| compound | symmetry | theory | predicted band gap [eV] |
|---|---|---|---|
| InAl2H3Cl3 | I-4m2, tetragonal | ML-HSE06 hybrid DFT | 1.65 |